Output of a DFT surrogate for real and hypothetical materials (not first-principles results).

| Formula | Theory | Remark | Hole barrier from the first layer into the second [eV] |
|---|---|---|---|
| β-Ga$_{1.5}$Al$_{0.5}$O$_{3}$/β-Al$_{1.25}$In$_{0.25}$Ga$_{0.5}$O$_{3}$ heterojunction (substrate: β-AlIn$_{0.25}$Ga$_{0.75}$O$_{3}$($\bar{2}$01)) | an ML model of a dielectric-dependent hybrid + SOC | this method failed a lab check | 0.07 |
| Pb$_{0.5}$Sr$_{0.5}$HfO$_{3}$/LaInO$_{3}$ heterojunction (substrate: KTaO$_{3}$(001)) | an ML model of a dielectric-dependent hybrid + SOC | this method failed a lab check | 0.56 |
| Ba$_{0.5}$Ca$_{0.5}$Hf$_{0.25}$Ti$_{0.75}$O$_{3}$/Ba$_{0.5}$Sr$_{0.5}$Zr$_{0.25}$Hf$_{0.75}$O$_{3}$ heterojunction (substrate: SrSnO$_{3}$(001)) | an ML model of a dielectric-dependent hybrid + SOC | this method failed a lab check | 0.57 |
| SrHf$_{0.75}$Zr$_{0.25}$O$_{3}$/Sr$_{0.5}$Pb$_{0.5}$Hf$_{0.25}$Ti$_{0.75}$O$_{3}$ heterojunction (substrate: BaSnO$_{3}$(001)) | an ML model of a dielectric-dependent hybrid + SOC | this method failed a lab check | -1.24 |
| Sr0.5Ca0.5HfO3/PbSnO3 on LaScO3(001) | an ML model of a dielectric-dependent hybrid + SOC | this method failed a lab check | -1.00 |
| SrZrO3/SrSnO3 on BaZr0.75Ti0.25O3(001) | an ML model of a dielectric-dependent hybrid + SOC | this method failed a lab check | 0.05 |
| β-Al1.25In0.25Ga0.5O3/β-Al0.25Ga1.75O3 on β-Al0.25Ga1.75O3(010) | an ML model of a dielectric-dependent hybrid + SOC | this method failed a lab check | -0.17 |
| β-Al$_{0.5}$In$_{0.25}$Ga$_{1.25}$O$_{3}$/β-Ga$_{1.5}$Al$_{0.5}$O$_{3}$ heterojunction (substrate: β-Al$_{0.25}$In$_{0.25}$Ga$_{1.5}$O$_{3}$(010)) | an ML model of a dielectric-dependent hybrid + SOC | this method failed a lab check | 0.01 |
| KTaO$_{3}$/BaTi$_{0.5}$Zr$_{0.5}$O$_{3}$ heterojunction (substrate: CaHf$_{0.5}$Sn$_{0.5}$O$_{3}$(001)) | an ML model of a dielectric-dependent hybrid + SOC | this method failed a lab check | -0.07 |
| β-In$_{0.5}$Al$_{1.5}$O$_{3}$/β-Al$_{1.25}$In$_{0.5}$Ga$_{0.25}$O$_{3}$ heterojunction (substrate: β-In$_{0.25}$Ga$_{1.75}$O$_{3}$(010)) | an ML model of a dielectric-dependent hybrid + SOC | this method failed a lab check | -0.08 |
| Sr$_{0.5}$Ca$_{0.5}$Zr$_{0.5}$Ti$_{0.5}$O$_{3}$/SrGeO$_{3}$ heterojunction (substrate: LaScO$_{3}$(001)) | an ML model of a dielectric-dependent hybrid + SOC | this method failed a lab check | -0.44 |
| CaHf$_{0.5}$Zr$_{0.5}$O$_{3}$/Ba$_{0.5}$Sr$_{0.5}$Zr$_{0.75}$Sn$_{0.25}$O$_{3}$ heterojunction (substrate: SrSnO$_{3}$(001)) | an ML model of a dielectric-dependent hybrid + SOC | this method failed a lab check | 0.16 |
| PbZr0.5Ge0.5O3/KTa0.5Nb0.5O3 on LaAlO3(001) | an ML model of a dielectric-dependent hybrid + SOC | this method failed a lab check | 1.16 |
| SrGeO$_{3}$/Y$_{0.5}$La$_{0.5}$ScO$_{3}$ heterojunction (substrate: SrTiO$_{3}$(001)) | an ML model of a dielectric-dependent hybrid + SOC | this method failed a lab check | -0.07 |
| PbHf0.25Sn0.75O3/KNbO3 on Ba0.5Ca0.5Hf0.5Ti0.5O3(001) | an ML model of a dielectric-dependent hybrid + SOC | this method failed a lab check | 0.46 |
| β-AlGa$_{0.5}$In$_{0.5}$O$_{3}$/β-Al$_{0.75}$In$_{0.5}$Ga$_{0.75}$O$_{3}$ heterojunction (substrate: β-Al$_{0.75}$Ga$_{1.25}$O$_{3}$(010)) | an ML model of a dielectric-dependent hybrid + SOC | this method failed a lab check | -0.09 |
| β-Al$_{0.25}$In$_{0.5}$Ga$_{1.25}$O$_{3}$/β-Ga$_{1.75}$In$_{0.25}$O$_{3}$ heterojunction (substrate: β-Al$_{0.5}$Ga$_{1.5}$O$_{3}$(010)) | an ML model of a dielectric-dependent hybrid + SOC | this method failed a lab check | 0.20 |
| β-Al1.25In0.25Ga0.5O3/β-Al0.5In0.25Ga1.25O3 on β-Al0.75Ga1.25O3(−201) | an ML model of a dielectric-dependent hybrid + SOC | this method failed a lab check | -0.27 |
| NaNbO$_{3}$/LaSc$_{0.5}$Al$_{0.5}$O$_{3}$ heterojunction (substrate: SrTiO$_{3}$(001)) | an ML model of a dielectric-dependent hybrid + SOC | this method failed a lab check | -0.01 |
| Ba$_{0.5}$Pb$_{0.5}$Zr$_{0.5}$Sn$_{0.5}$O$_{3}$/SrHfO$_{3}$ heterojunction (substrate: BaSn$_{0.5}$Ti$_{0.5}$O$_{3}$(001)) | an ML model of a dielectric-dependent hybrid + SOC | this method failed a lab check | 0.69 |
| SrZrO3/YGa0.25Lu0.75O3 on BiAl0.5Y0.5O3(001) | an ML model of a dielectric-dependent hybrid + SOC | this method failed a lab check | -0.90 |
| Ca0.5Pb0.5ZrO3/Sr0.5Ca0.5Zr0.75Ti0.25O3 on CaSnO3(001) | an ML model of a dielectric-dependent hybrid + SOC | this method failed a lab check | 1.49 |
| β-Al$_{0.25}$In$_{0.25}$Ga$_{1.5}$O$_{3}$/β-Al$_{1.25}$In$_{0.5}$Ga$_{0.25}$O$_{3}$ heterojunction (substrate: β-Al$_{1.25}$Ga$_{0.75}$O$_{3}$(010)) | an ML model of a dielectric-dependent hybrid + SOC | this method failed a lab check | 0.15 |
| SrZrO3/SrSnO3 on KNbO3(001) | an ML model of a dielectric-dependent hybrid + SOC | this method failed a lab check | 0.21 |
| La$_{0.5}$Bi$_{0.5}$Ga$_{0.5}$In$_{0.5}$O$_{3}$/AgTaO$_{3}$ heterojunction (substrate: KNbO$_{3}$(001)) | an ML model of a dielectric-dependent hybrid + SOC | this method failed a lab check | 0.14 |
| β-AlGaO$_{3}$/β-AlGa$_{0.75}$In$_{0.25}$O$_{3}$ heterojunction (substrate: β-Al$_{1.25}$Ga$_{0.75}$O$_{3}$(010)) | an ML model of a dielectric-dependent hybrid + SOC | this method failed a lab check | 0.05 |
| CaTi$_{0.75}$Hf$_{0.25}$O$_{3}$/CaSnO$_{3}$ heterojunction (substrate: Ba$_{0.5}$Pb$_{0.5}$Zr$_{0.5}$Ge$_{0.5}$O$_{3}$(001)) | an ML model of a dielectric-dependent hybrid + SOC | this method failed a lab check | 0.79 |
| β-AlGa$_{0.75}$In$_{0.25}$O$_{3}$/β-Ga$_{2}$O$_{3}$ heterojunction (substrate: β-Al$_{1.5}$Ga$_{0.5}$O$_{3}$(010)) | an ML model of a dielectric-dependent hybrid + SOC | this method failed a lab check | -0.03 |
| β-Al0.5In0.25Ga1.25O3/β-Al1.5Ga0.5O3 on β-Ga2O3(010) | an ML model of a dielectric-dependent hybrid + SOC | this method failed a lab check | 0.23 |
| La0.5Bi0.5InO3/CaSnO3 on CaSnO3(001) | an ML model of a dielectric-dependent hybrid + SOC | this method failed a lab check | 1.59 |
| β-Al$_{0.25}$In$_{0.25}$Ga$_{1.5}$O$_{3}$/β-Al$_{1.5}$In$_{0.25}$Ga$_{0.25}$O$_{3}$ heterojunction (substrate: β-Al$_{2}$O$_{3}$(010)) | an ML model of a dielectric-dependent hybrid + SOC | this method failed a lab check | 0.28 |
| KNbO$_{3}$/PbTi$_{0.5}$Zr$_{0.5}$O$_{3}$ heterojunction (substrate: KTaO$_{3}$(001)) | an ML model of a dielectric-dependent hybrid + SOC | this method failed a lab check | -0.89 |